Values estimated by a neural network for materials that may not exist (not simulated directly).

ML-r²SCAN run on Ca4GaMg3Si8Y3 (space group I-42m) finished: compression modulus = 64 GPa
ML-r2SCAN+U run on FeGaO4Sr (space group P4122) finished: compression modulus = 139 GPa
ML-r2SCAN+rVV10 run on Cs2MnSb2Te5 (space group P-62m) finished: compression modulus = 26.2 GPa
ML-r2SCAN+rVV10 run on Nb2Sn3 (space group C2/m) finished: compression modulus = 110 GPa